# Surrogate-model predictions for materials that may not exist (not simulated directly)

With ML-r²SCAN+rVV10, we obtain for Ag₃Br₄Rb (I4̄2m, No. 121) a hole effective mass of 0.98 m_e. Calculations on Ba₃Hf₄O₂₁Ta₄ (Cmcm, No. 63) with ML-r2SCAN yield a hole effective mass of 3.8 m_e. Calculations on As₉H₆O₂ (P1̄, No. 2) with ML-r²SCAN+rVV10 yield a hole effective mass of 1.63 m_e. Calculations on O₃PtRa (P6₃/mmc, No. 194) with ML-r²SCAN+U yield a hole effective mass of 2.62 m_e. With ML-r²SCAN+rVV10, we obtain for CaS₃Zr (P2₁/m, No. 11) a hole effective mass of 0.81 m_e. With ML-r2SCAN, we obtain for CeCsSSe₂Zn (Cmcm, No. 63) a hole effective mass of 44 m_e. With ML-r²SCAN+rVV10, we obtain for Cl₆H₈P₂Pd (P2₁/c, No. 14) a hole effective mass of 2.32 m_e. With ML-r²SCAN+rVV10, we obtain for Cs3Tl3GaP3S2O9 (P1) a hole effective mass of 2.76 m_e.